Output of a DFT surrogate for possibly hypothetical materials (not first-principles results):

1. Si$_3$Ag$_{12}$Se$_4$S$_5$ (211) surface (Pmma), from the bulk band edges: ML-DFT-HSE06 ionization potential (IP) 5.71 eV
2. amorphous (SiO$_2$)$_{0.844}$(Y$_2$O$_3$)$_{0.087}$(B$_2$O$_3$)$_{0.069}$: ML-DFT-r2SCAN (remark: a learned potential made the glass) static dielectric constant 5.41
3. In$_5$Cu$_7$ (P2/m): ML-DFT-r2SCAN estimated band-gap energy 0.00 eV
4. a-SiO$_2$/a-HfO$_2$ heterostructure with a ternary oxide interlayer of 50 cation% Bi and 50 cation% Rb: ML-DFT-r2SCAN (remark: a learned potential made the glass; this method failed a lab check; the HfO2 is largely crystalline) ΔV$_{th}$ -1.466 V
5. Sr$_3$Rh$_4$Al$_{12}$ (10$\bar{1}$1) surface (P6$_3$/mmc): ML-RPBE RPBE ΔE$_{ads}$(*H) -0.47 eV
6. Pd$_8$Cd (100) surface (I4/mmm): ML-DFT-r2SCAN workfunction 4.73 eV
7. AlP$_{0.625}$Sb$_{0.375}$/Si$_{0.53125}$Ge$_{0.46875}$ heterostructure, (001) orientation, at the in-plane lattice constant of GaAs: ML-HSE06 + SOC (remark: this method failed a lab check) valence band lineup (AlP$_{0.625}$Sb$_{0.375}$ measured from Si$_{0.53125}$Ge$_{0.46875}$) -0.28 eV
8. Sn(100) on NaTaO3(001) (orthorhombic perovskite structure): ML-r2SCAN+rVV10 with HSE06 band edges Schottky barrier Φ$_n$ 0.07 eV
9. Sr$_5$Cu$_2$ (R$\bar{3}$): ML-DFT-r2SCAN unscreened plasma frequency 1.98 eV
10. Lu$_3$Si$_5$/InGaP$_2$ (001): ML-r2SCAN with HSE06 band edges (remark: this method failed a lab check) Schottky barrier Φ$_n$ 0.56 eV
11. YSc$_2$Zr$_2$N$_5$ (10$\bar{1}$4) surface (R$\bar{3}$m): ML-DFT-PBEsol surface energy σ 1.45 J m⁻²
12. Rb$_{14}$Hg$_7$SbSe$_8$ (Fm$\bar{3}$m): ML-r2SCAN+rVV10 shear elastic modulus 8.0 GPa